Estimates, from a fitted model

# ML-estimated Debye θ [K]; ML-estimated bulk modulus [GPa]; ML-estimated average atomic volume [Å³]; ML-estimated formation enthalpy [eV/atom]; ML-estimated thermal conductivity [W/(m K)]
tetragonal Sn3Si0.13P0.87 (I-4) | 202, 52, 26.0, -0.08, 11.3
Ga2Sn | 221, 56, 22.3, -0.02, 42.2
cubic Ba0.89Ir4P3.6B8.4 (Im-3) | 440, 207, 11.78, -0.50, 13.5
Mg5In4Bi5 | 139, 36.4, 28.3, -0.18, 8.6
Nd3.2Tb0.8PtGa12 | 313, 85, 19.59, -0.64, 18.2
YAuS | 242, 80, 21.7, -1.48, 3.61
tetragonal LaCaPO (P4/nmm) | 338, 72, 21.6, -2.53, 2.57
hexagonal SrAl0.67Ga0.33Ge (P-6m2) | 273, 50, 25.0, -0.55, 11.6
TePd3 | 186, 131, 16.49, -0.31, 9.9
EuAlFeGe2 | 295, 72, 18.79, -0.52, 3.34
Co2Ge0.7Si0.3 | 411, 196, 11.47, -0.26, 8.2
Sr2Mn3P2O2 | 309, 70, 16.73, -1.68, 2.89
HfCoGe3 | 326, 131, 15.95, -0.47, 14.0
Sm4EuEr2Zr4O18 | 452, 156, 13.79, -3.82, 1.68
Si2Au | 321, 113, 17.73, -0.03, 16.2
Li2Cu | 277, 28.4, 15.46, -0.01, 91